Surrogate-model predictions

## silicon carbide (SiC) (P6₃mc, No. 186), migration of the tantalum interstitial, 4H, charge state +2
estimated r2SCAN meta-GGA results
migration barrier: 2.46 eV